{"formula": "BaZrO3(100) covered by t-ZrO2(001)", "xc": "ML-r2SCAN+rVV10", "potential step due to the interface dipole [eV]": 1.30}
{"formula": "C6S15Ta4Ti12W2", "sg": "Cmcm", "xc": "ML-r2SCAN+rVV10", "ε″ (interband, 1.5 eV)": 19.3}
{"formula": "CaCr2DyLaO7", "sg": "Cm", "case": "300 K", "xc": "ML-r2SCAN+U", "phonon frequency below which 50% of the heat is carried [cm-1]": 57.0}
{"formula": "BiHo2ScO6", "sg": "R3", "xc": "ML-r2SCAN+U", "zone-center wavenumber νLO of the highest longitudinal mode [cm-1]": 631}
{"formula": "Ag3Ga12PdRh8Tm12", "sg": "P-62m", "xc": "ML-r²SCAN", "ε″ (interband, 3 eV)": 13.7}
{"formula": "GaSiO3", "sg": "P21/c", "xc": "ML-r2SCAN+U", "magnetic moment per atom [μB/atom]": 0.000}
{"formula": "Bi4Ca2Li2Sr3", "sg": "P-3m1", "xc": "ML-r2SCAN+rVV10", "effective mass of holes in the a–b plane [m0]": 0.61}
{"formula": "Na3Cd3C3N2O9F9", "sg": "C2221", "xc": "ML-r²SCAN", "vibrational energy at 0 K [meV atom⁻¹]": 81}
{"formula": "Ag2La6Ru3", "sg": "I4/mmm", "xc": "ML-r²SCAN", "A^U": 1.22}
{"formula": "RuSb2(010)/Ca3Ti2O7(100) heterostructure", "xc": "ML-r2SCAN+rVV10 with HSE06 band edges", "conduction band step from Ca3Ti2O7 to RuSb2 [eV]": -1.39}
{"formula": "AlHg2InS4", "sg": "I-42m", "xc": "ML-r²SCAN", "phonon contribution to the Helmholtz free energy (T = 298 K) [meV atom⁻¹]": -33}
{"formula": "GeCdSe2", "sg": "Pmn21", "case": "Cd vacancy, in the growth that favours it most", "xc": "ML-r2SCAN+rVV10 with HSE06 band edges", "remark": "further charges may be stable", "E_f(q = -1, EF = E_VBM) [eV]": 1.47}
{"formula": "Sr3GeSe4", "sg": "Pmn21", "xc": "ML-HSE", "birefringence": 0.107}
{"formula": "magnesium orthovanadate (Mg3V2O8)", "sg": "Cmc21", "xc": "ML-r2SCAN+U and HSE06", "largest squared thickness coupling factor [%]": 0.56}
{"formula": "F8SnY2", "sg": "C2/m", "xc": "ML-r²SCAN", "intensity of the strongest IR band [km/mol]": 813}
{"formula": "Pt2Sc3Sr", "sg": "Pmma", "xc": "ML-r²SCAN", "Young's modulus [GPa]": 63}
{"formula": "KNdO2", "sg": "R-3m", "xc": "ML-r2SCAN with spin–orbit coupling", "valence-band spin splitting Δv [meV]": 0.00}
{"formula": "HLiPd", "sg": "P4/mmm", "xc": "ML-r²SCAN", "C66 [GPa]": 43.6}
{"formula": "C3CoTi4", "sg": "P4/ncc", "xc": "ML-r²SCAN", "Young's modulus [GPa]": 339}
{"formula": "USnO3", "sg": "R-3", "xc": "ML-r²SCAN", "formation energy per atom including spin-orbit coupling [eV per atom]": -2.67}
{"formula": "B6O(01-12) covered by Ru(10-11)", "xc": "ML-r2SCAN+rVV10", "potential step due to the interface dipole [eV]": 0.28}
{"formula": "InSb(100) covered by BaS(100), coincidence cell 2", "xc": "ML-r2SCAN+rVV10", "potential step due to the interface dipole [eV]": -1.56}
{"formula": "Br2CaF2Sr", "sg": "P4mm", "xc": "ML-r2SCAN+rVV10", "longitudinal wave velocity [km/s]": 4.09}
{"formula": "NaPo3O6", "sg": "C2/m", "xc": "ML-r2SCAN+U shifted to the HSE06 gap", "predicted E_onset − Eg [eV]": 0.251}
{"formula": "SrRhBN", "sg": "P4/nmm", "xc": "ML-r²SCAN", "cell volume per atom [Å^3/atom]": 14.3}
{"formula": "Ac15O4S12V4Y5", "sg": "Immm", "xc": "ML-r²SCAN", "theoretical density [g cm⁻³]": 7.42}
{"formula": "O7PtY3", "sg": "Cmcm", "xc": "ML-r²SCAN", "formation energy per atom including spin-orbit coupling [eV per atom]": -2.87}
{"formula": "AgAlAu2Sr", "sg": "P-3", "xc": "ML-r²SCAN", "mean ε2 over 800–2500 nm (interband only, no Drude term)": 41.2}
{"formula": "AgO2Sc", "sg": "R-3m", "xc": "ML-r2SCAN+U", "Debye temperature from the mean phonon frequency [K]": 604}
{"formula": "CeGdH2Br4", "sg": "P-6m2", "xc": "ML-r2SCAN+rVV10 shifted to the HSE06 gap", "ordinary refractive index at 589 nm": 1.96}
{"formula": "Ca4Ir7Sb6", "sg": "Im-3m", "xc": "ML-r²SCAN", "ε″ (interband, 3 eV)": 13.6}
{"formula": "PbMgCl4", "sg": "Cmc21", "xc": "ML-r2SCAN shifted to the HSE06 gap with spin–orbit coupling", "refractive index nc at 589 nm": 1.98}